## a-ZrLaHfOx (Zr:La:Hf = 41:32:27)
ML-r²SCAN+rVV10 results
remark: a learned potential made the glass
formation energy per atom: -3.7 eV per atom

## a-SrMgHfOx (Sr:Mg:Hf = 46:33:21)
ML-r²SCAN+rVV10 results
remark: a learned potential made the glass
formation energy per atom: -3.2 eV per atom

## a-BAlZnOx (B:Al:Zn = 64:32:4)
ML-r²SCAN+rVV10 results
remark: a learned potential made the glass
formation energy per atom: -2.7 eV per atom

## amorphous C76B24 at 2.338 g/cm³
ML-r²SCAN+rVV10 results
remark: a learned potential made the glass
formation energy per atom: 0.5 eV per atom

## amorphous Nb54B46 oxide
ML-r²SCAN+rVV10 results
remark: a learned potential made the glass
formation energy per atom: -2.7 eV per atom

## a-ZrTiNbOx (Zr:Ti:Nb = 73:18:9)
ML-r²SCAN+rVV10 results
remark: a learned potential made the glass
formation energy per atom: -3.5 eV per atom

## a-Nb–Fe–B–P (53 at.% Nb, 4 at.% Fe, 13 at.% B and 30 at.% P)
ML-r²SCAN results
remark: a learned potential made the glass
formation energy per atom: -0.6 eV per atom

## amorphous tantalum titanium oxide (Ti/(Ta+Ti) = 0.06)
ML-r²SCAN+rVV10 results
remark: a learned potential made the glass
formation energy per atom: -3.0 eV per atom

## amorphous Sb22Ge41S30Te7
ML-r²SCAN+rVV10 results
remark: a learned potential made the glass
formation energy per atom: 0.0 eV per atom

## a-Ge–Sb–Te–Se (47 at.% Ge, 23 at.% Sb, 9 at.% Te and 21 at.% Se)
ML-r²SCAN+rVV10 results
remark: a learned potential made the glass
formation energy per atom: 0.0 eV per atom

## a-BSiAlOx (B:Si:Al = 38:37:25)
ML-r²SCAN+rVV10 results
remark: a learned potential made the glass
formation energy per atom: -2.8 eV per atom

## Co–Zr–P amorphous alloy (68 at.% Co, 21 at.% Zr and 11 at.% P)
ML-r²SCAN results
remark: a learned potential made the glass
formation energy per atom: -0.2 eV per atom

## a-Ge–Sb–Te (20 at.% Ge, 14 at.% Sb and 66 at.% Te)
ML-r²SCAN+rVV10 results
remark: a learned potential made the glass
formation energy per atom: 0.0 eV per atom

## a-LaTiBaOx (La:Ti:Ba = 50:29:21)
ML-r²SCAN+rVV10 results
remark: a learned potential made the glass
formation energy per atom: -3.5 eV per atom

## a-Ge–Si–Se (45 at.% Ge, 19 at.% Si and 36 at.% Se)
ML-r²SCAN+rVV10 results
remark: a learned potential made the glass
formation energy per atom: -0.1 eV per atom

## amorphous germanium silicon oxide (Ge₀.₅₄Si₀.₄₆O₂)
ML-r²SCAN+rVV10 results
remark: a learned potential made the glass
formation energy per atom: -2.3 eV per atom

## amorphous Si64La22Al14 oxide
ML-r²SCAN+rVV10 results
remark: a learned potential made the glass
formation energy per atom: -3.2 eV per atom

## amorphous Nb52Ba48 oxynitride with 44% N
ML-r²SCAN+rVV10 results
remark: a learned potential made the glass
formation energy per atom: -2.3 eV per atom

## a-Ag–Ge–Te–Se (32 at.% Ag, 17 at.% Ge, 16 at.% Te and 35 at.% Se)
ML-r²SCAN+rVV10 results
remark: a learned potential made the glass
formation energy per atom: -0.1 eV per atom

## amorphous Cu50La28Sc22 oxynitride with 10% N
ML-r²SCAN+rVV10 results
remark: a learned potential made the glass
formation energy per atom: -2.5 eV per atom

## a-Ag–As–Se (8 at.% Ag, 37 at.% As and 55 at.% Se)
ML-r²SCAN+rVV10 results
remark: a learned potential made the glass
formation energy per atom: 0.0 eV per atom

## a-Ge–Sb–Se (30 at.% Ge, 33 at.% Sb and 37 at.% Se)
ML-r²SCAN+rVV10 results
remark: a learned potential made the glass
formation energy per atom: 0.0 eV per atom

## a-Hf–Te–Se–S (37 at.% Hf, 13 at.% Te, 31 at.% Se and 19 at.% S)
ML-r²SCAN+rVV10 results
remark: a learned potential made the glass
formation energy per atom: -1.3 eV per atom

## a-P–Se (16 at.% P and 84 at.% Se)
ML-r²SCAN+rVV10 results
remark: a learned potential made the glass
formation energy per atom: 0.1 eV per atom